These calculated values have been blurred a little, so none is exact.

For cubic ThN (100)/orthorhombic P<sub>2</sub>O<sub>5</sub> (100) (remark: this method failed a lab check: work of separation), the work of separation W<sub>sep</sub> expected from approximate r2SCAN+rVV10 is 0.86 J/m^2.
Note that the approximate r2SCAN+rVV10 work of separation W<sub>sep</sub> for the Ag (001)/WSi<sub>2</sub> (110) interface is 2.0 J/m^2.
For the work of separation W<sub>sep</sub> for tetragonal NbAs (001)/orthorhombic FeP<sub>2</sub> (101) (remark: this method failed a lab check: work of separation), the approximate r2SCAN+rVV10 value is 4.13 J/m^2.
Using approximate r2SCAN+rVV10, we find that the work of separation W<sub>sep</sub> for hexagonal YB<sub>2</sub> (10-11)/monoclinic InTaO<sub>4</sub> (010) (remark: this method failed a lab check: work of separation) is about 1.69 J/m^2.
According to approximate r2SCAN+rVV10, the work of separation W<sub>sep</sub> for the Au (111)/NaF (110) interface (remark: this method failed a lab check: a work of adhesion's change between two substrates) equals 1.3 J/m^2.
When rhombohedral perovskite LaCuO<sub>3</sub> (01-12)/trigonal CaMg<sub>2</sub>Sb<sub>2</sub> (0001) (remark: this method failed a lab check: work of separation) is treated with approximate r2SCAN+rVV10, the work of separation W<sub>sep</sub> is 4.63 J/m^2.
The short answer is that the approximate r2SCAN+rVV10 work of separation W<sub>sep</sub> for tetragonal BaSrTi<sub>2</sub>O<sub>6</sub> (110) [perovskite (100)]/rhombohedral Ba<sub>2</sub>NF (10-14) is 3.19 J/m^2.
The approximate r2SCAN+rVV10 value of the work of separation W<sub>sep</sub> for cubic PbS (100)/wurtzite-stannite Cu<sub>2</sub>CdSiSe<sub>4</sub> (010) is about 0.77 J/m^2.
